Machine-learning estimates, not calculations

surrogate HSE06 predicts that a single O interstitial and Sn occupying one Zr site on neighbouring sites in monoclinic ZrO2 (P21/c) has a pair binding energy at total charge +2 of 0.13 eV.